Surrogate-model predictions

Task: estimate the ML-r²SCAN+rVV10 result for Fm-3m RbI(100) on P-3m1 MgI2(0001).
Answer: work of separation 0.16 J/m²

Task: estimate the ML-r²SCAN+rVV10 result for PtIn2(111) on top of PrH2(110).
Answer: work of separation 1.47 J/m²

Q: What does ML-r²SCAN+rVV10 give for P42/mnm MoO2(100) on Fm-3m Fe3Al(100)?
A: The work of separation is 2.86 J/m².

Q: What does ML-r²SCAN+rVV10 give for the VSi2(11−21) (C40 structure)–Mo(110) interface (remark: this method has passed no lab check, and failed one on pairs that react)?
A: The work of separation is 4.41 J/m².

Q: What does ML-r²SCAN+rVV10 give for Tc(0001) on top of V3S(101)?
A: The work of separation is 4.42 J/m².

Task: estimate the ML-r²SCAN+rVV10 result for C2/m Ni3Sn4(100) on Pm-3m RuAl(110).
Answer: work of separation 3.26 J/m²

Q: What does ML-r²SCAN+rVV10 give for Fm-3m Ag(100) on Pnma SnSe(100) (remark: this method failed a lab check: work of separation)?
A: The work of separation is 0.92 J/m².

Task: estimate the ML-r²SCAN+rVV10 result for NbSi2(0001) on top of ScSb(100).
Answer: work of separation 2.09 J/m²